Estimated by a model fitted to DFT

{"compound": "P6222 NbGe2(10-10) on P4/mmm TaRu(111)", "method": "estimated r²SCAN+rVV10", "W_sep [J m-2]": 4.04}
{"compound": "orthorhombic InPO4(011)/kesterite-type Cu2ZnSnS4(100) junction", "method": "estimated r²SCAN+rVV10", "W_sep [J m-2]": 1.21}
{"compound": "Zn(0001) coating on HfO2(101) (tetragonal zirconia structure)", "method": "estimated r²SCAN+rVV10", "remark": "this method failed a lab check: a work of adhesion's change between two substrates", "W_sep [J m-2]": 0.48}
{"compound": "monoclinic AlGa3N4(010) [wurtzite (11-20)]/tetragonal AgTcO4(001) junction", "method": "estimated r²SCAN+rVV10", "W_sep [J m-2]": 1.68}
{"compound": "cubic TaC(100)/trigonal Zr5Te6(11-20) junction", "method": "estimated r²SCAN+rVV10", "W_sep [J m-2]": 1.7}
{"compound": "CuAu(101) coating on B-terminated ReB2(0001) (rhenium diboride structure)", "method": "estimated r²SCAN+rVV10", "remark": "this method has passed no lab check, and failed one on pairs that react", "W_sep [J m-2]": 2.05}
{"compound": "rhombohedral KYS2(0001)/trigonal La2O2S(0001) junction", "method": "estimated r²SCAN+rVV10", "W_sep [J m-2]": 0.33}
{"compound": "P4132 Nb3Al2C(110) on P21/m TiS3(001)", "method": "estimated r²SCAN+rVV10", "remark": "this method failed a lab check: work of separation", "W_sep [J m-2]": 2.54}
{"compound": "tetragonal Nb5Si3(110)/tetragonal CdZnTe2(100) [zincblende (110)] junction", "method": "estimated r²SCAN+rVV10", "remark": "this method failed a lab check: work of separation", "W_sep [J m-2]": 2.15}
{"compound": "Pm-3m Ti3InN(111) on Fm-3m Na2S(111)", "method": "estimated r²SCAN+rVV10", "remark": "this method failed a lab check: work of separation", "W_sep [J m-2]": 0.59}
{"compound": "monoclinic TaSb2(001)/rhombohedral LaSb5O12(10-14) junction", "method": "estimated r²SCAN+rVV10", "remark": "this method failed a lab check: work of separation", "W_sep [J m-2]": 3.09}
{"compound": "rhombohedral Bi(0001)/hexagonal TlInS2(0001) junction", "method": "estimated r²SCAN+rVV10", "remark": "this method failed a lab check: work of separation", "W_sep [J m-2]": 0.28}
{"compound": "B1 MgO(100)/orthorhombic AlO2H(100) junction", "method": "estimated r²SCAN+rVV10", "W_sep [J m-2]": 0.63}
{"compound": "orthorhombic TiSi(210)/ζ-Fe2N-type W2C(010) junction", "method": "estimated r²SCAN+rVV10", "W_sep [J m-2]": 4.26}
{"compound": "rhombohedral BaNiF6(11-20)/tetragonal CuAlS2(101) junction", "method": "estimated r²SCAN+rVV10", "W_sep [J m-2]": 0.77}
{"compound": "rhombohedral AlF3(01-12)/cubic K2PtCl6(100) junction", "method": "estimated r²SCAN+rVV10", "W_sep [J m-2]": 0.2}
{"compound": "Ba(110) coating on CaZrO3(001) (orthorhombic perovskite structure)", "method": "estimated r²SCAN+rVV10", "remark": "this method failed a lab check: a work of adhesion's change between two substrates", "W_sep [J m-2]": 0.75}
{"compound": "orthorhombic YGe3(021)/hexagonal Ti(0001) junction", "method": "estimated r²SCAN+rVV10", "W_sep [J m-2]": 3.35}
{"compound": "Sn(100) on In2O3(0001) (corundum structure)", "method": "estimated r²SCAN+rVV10", "remark": "this method failed a lab check: a work of adhesion's change between two substrates", "W_sep [J m-2]": 1.35}
{"compound": "hexagonal Mg(0001)/cubic Nb3Sn(111) junction", "method": "estimated r²SCAN+rVV10", "W_sep [J m-2]": 2}
{"compound": "face-centered cubic Pd(110)/cubic GaSb(110) junction", "method": "estimated r²SCAN+rVV10", "remark": "this method failed a lab check: work of separation", "W_sep [J m-2]": 2.88}
{"compound": "P-6m2 NbN(10-10) on Pm-3m YZn(110)", "method": "estimated r²SCAN+rVV10", "W_sep [J m-2]": 2.93}
{"compound": "trigonal Ta2C(0001)/cubic Nb3Sn(110) junction", "method": "estimated r²SCAN+rVV10", "W_sep [J m-2]": 4.7}
{"compound": "hexagonal Co(10-11)/rhombohedral PtTe(0001) junction", "method": "estimated r²SCAN+rVV10", "W_sep [J m-2]": 1.87}
{"compound": "Os(0001) coating on KBr(110) (rock salt structure)", "method": "estimated r²SCAN+rVV10", "remark": "this method failed a lab check: a work of adhesion's change between two substrates", "W_sep [J m-2]": 0.54}
{"compound": "cubic Rb2Se(111)/orthorhombic Bi2MoO6(120) junction", "method": "estimated r²SCAN+rVV10", "W_sep [J m-2]": 0.68}
{"compound": "cubic Cu3TaSe4(100)/orthorhombic SrBi2Ta2O9(100) junction", "method": "estimated r²SCAN+rVV10", "W_sep [J m-2]": 0.63}
{"compound": "Be(0001) on Nb2O5(110) (B-type pentoxide structure)", "method": "estimated r²SCAN+rVV10", "remark": "this method failed a lab check: a work of adhesion's change between two substrates", "W_sep [J m-2]": 1.1}
{"compound": "Zr(0001) coating on TaSi2(11−21) (C40 structure)", "method": "estimated r²SCAN+rVV10", "remark": "this method has passed no lab check, and failed one on pairs that react", "W_sep [J m-2]": 4.11}
{"compound": "CsCl-type HoRh(111)/tetragonal Nb4N5(100) junction", "method": "estimated r²SCAN+rVV10", "W_sep [J m-2]": 3.1}
{"compound": "monoclinic CoGe(001)/TiSi2(111) (Fddd) junction", "method": "estimated r²SCAN+rVV10", "W_sep [J m-2]": 3.56}
{"compound": "body-centered cubic Ta(111)/α-B6O(0001) junction", "method": "estimated r²SCAN+rVV10", "remark": "this method failed a lab check: work of separation", "W_sep [J m-2]": 4.06}